an ML model of a dielectric-dependent hybrid + SOC predicts that a LaScO₃/Y₀.₅Bi₀.₅Al₀.₂₅Sc₀.₇₅O₃ heterostructure (substrate: KTa₀.₅Nb₀.₅O₃(001)) (remark: this method failed a lab check) has a conduction band step from LaScO₃ to Y₀.₅Bi₀.₅Al₀.₂₅Sc₀.₇₅O₃ of -1.15 eV. ML-HSE06 hybrid DFT gives the point defect V(O) in indium orthotantalate (InTaO₄) [Cmcm] (remark: further charges may be stable) an ε(0/-) − E_v of 4.46 eV. ML-r2SCAN meta-GGA gives Nb₄C₂AsP [P6̄m2] a predicted E_gap of 0.00 eV. ML-r²SCAN+rVV10 predicts that La₂MgAlGeN₅ [P1̄] has a predicted E_gap of 2.16 eV.